Machine-learning estimates, not calculations

1. Nb in Im-3m, tin hopping via vacancies, bcc, on Nb's site, paired with a vacancy of Nb: ML-estimated r2SCAN energy barrier for diffusion (excluding formation) 1.11 eV